Compound & Symmetry & Case & Theory & Remark & Result \\
\hline
PbSnO₃–La₀.₅Y₀.₅LuO₃ heterointerface grown on Sr₀.₅Pb₀.₅SnO₃(001) & - & - & an ML model of a dielectric-dependent hybrid + spin-orbit coupling & this method failed a lab check & conduction band lineup (second layer measured from the first layer) 3.43 eV \\
Cs₃VF₆ & Fm3̄m, cubic & - & ML-r²SCAN & - & effective hole mass 48 m₀ \\
melilite-type Ca₂Al₂GeO₇ & - & - & an ML model of an optimally tuned hybrid with spin-orbit coupling & - & estimated bandgap 7.39 eV \\
Sc₂TiAlC & P4/mmm, tetragonal & (103)-oriented surface & ML-r²SCAN & - & adsorption energy E_ads of H at the r2SCAN level -1.20 eV \\
BeSnAs2 & P-4m2 & (001) surface, from the bulk band edges & ML-HSE & - & valence band maximum below the vacuum level 5.00 eV \\
Sc₂S₃ & P1̄, triclinic & phosphorus replacing sulfur (PS), at the chemical potential limit most favorable to the defect & ML-r2SCAN with HSE06 band edges & further charges may be stable & formation energy ΔE_f with the Fermi level at the center of the bandgap 1.31 eV \\
a-Al₂₈.₃Ba₁₁.₂Si₅.₄O₃₆.₄N₁₈.₇ & - & - & ML-r²SCAN & a learned potential made the glass & static dielectric constant ε_0 10.9 \\
Li₂PbTiO₄ & Pmn2₁, orthorhombic & lead vacancy migration, ion charge: 2, path: the easiest & ML-r2SCAN+U on a learned potential's paths & - & E_mig 1.58 eV \\
Ta₂Pd₃Se₈ & Pbam, orthorhombic & niobium replacing selenium (NbSe) & ML-DD-RSH-CAM & further charges may be stable & donor level (+1/0) above E_v 0.59 eV \\
Tb₂O₂Se & P3̄m1, trigonal & - & ML-r²SCAN & - & high-frequency dielectric constant 5.17 \\
La22Si35C9 & C2/m & - & ML-r²SCAN & - & bulk resistivity at room temperature 133 μΩ-cm \\
RbOsH₂Br₈ & P1̄, triclinic & - & ML-r2SCAN+rVV10 & - & effective hole mass 3.18 m₀ \\
LiZn₂GaS₄ & Pm, monoclinic & - & ML-r²SCAN & - & high-frequency dielectric constant 5.07 \\
ordered Sn₀.₁₂₅Ge₀.₈₇₅Se & R3m, rhombohedral & oxygen replacing selenium (OSe), at the chemical potential limit most favorable to the defect & ML-r2SCAN+rVV10 with HSE06 band edges & further charges may be stable & formation energy ΔE_f with the Fermi level at the center of the bandgap 1.16 eV \\
amorphous Ga21Sb13Ge9S57 & - & - & an ML model of a learned potential & - & density 3.65 g/cm3 \\
PtSn2 on AlAs(001) & - & - & ML-r2SCAN with HSE06 band edges & this method failed a lab check & n-type Schottky barrier 0.98 eV \\
Ca₁₂Al₄Pd₃ & P3̄m1, trigonal & - & ML-r²SCAN & - & bulk resistivity at room temperature 83 μΩ-cm \\
Nb₂C & Pbcn, orthorhombic & (011)-oriented surface & ML-r²SCAN & - & surface energy 2.91 J/m² \\
Eu₃Sc₄O₈ & R3̄m, rhombohedral & (0001)-oriented surface & ML-r²SCAN & - & WF 3.11 eV \\
Y₆Sc₄Bi₂Te₃S₄ & Cmcm, orthorhombic & (131)-oriented surface & an ML model of the study of adsorption in HSE06 (starting from r2SCAN+rVV10's structures) & - & E_ads(S) from HSE06 -2.95 eV \\
Sr₂Zn₇As₃PN₁₀ & P1̄, triclinic & - & ML-HSE & - & estimated bandgap 2.73 eV \\
amorphous Si68Sc32 oxide & - & - & ML-r²SCAN & a learned potential made the glass & estimated E_g including tail states 4.32 eV \\
Fe (110)–Ta₂O₅ (100) interface & - & - & ML-r2SCAN+rVV10 with HSE06 band edges & - & n-type Schottky barrier 1.04 eV \\
Ca2Cd2TeO3 & C2 & at 300 K & ML-r2SCAN+rVV10 & - & lattice thermal conductivity κ_pure of isotopically pure material 2.83 W/(m K) \\
CdAs₂ & C222₁, orthorhombic & - & ML-HSE06, on the structure from r2SCAN+D4 & - & high-frequency dielectric constant (HSE06) 11.7 \\
Pnma NiSi(111) on Pmc21 AlGaN2(010) [wurtzite (10-10)] & - & - & ML-r2SCAN+rVV10 with HSE06 band edges & this method failed a lab check & n-type Schottky barrier 1.92 eV \\
F-43m SiGe(110) on Fd-3m Bi2Ru2O7(100) & - & - & ML-r2SCAN+rVV10 & this method failed a lab check & ideal work of separation 2.45 J/m² \\
Ni₃Ga/SiO₂ interface & - & - & ML-r²SCAN & a learned potential made the glass; this method failed a lab check & EWF 4.34 eV \\
WNi₄/AlAs (001) contact & - & - & ML-r²SCAN & - & interface energy E_int 0.92 J/m² \\
BiOF (001) covered by ZnO (112̄0) & - & - & ML-r2SCAN+rVV10 with HSE06 band edges & - & valence band lineup (film measured from the substrate) 0.93 eV \\
amorphous gallium-silicon-antimony-selenium-sulfur (18 at.% Ga, 20 at.% Si, 4 at.% Sb, 31 at.% Se and 27 at.% S) & - & - & an ML model of a learned potential & - & density 3.30 g/cm3 \\
PtAl₂/ZnSe (001) contact & - & - & ML-r²SCAN & - & interface energy E_int 0.85 J/m² \\